# Learned estimates of DFT results for possibly hypothetical materials

Crystal; Symmetry; Functional; Shear modulus μ [GPa]
CaPt2Bi2; P4/nmm; ML-r²SCAN; 11.6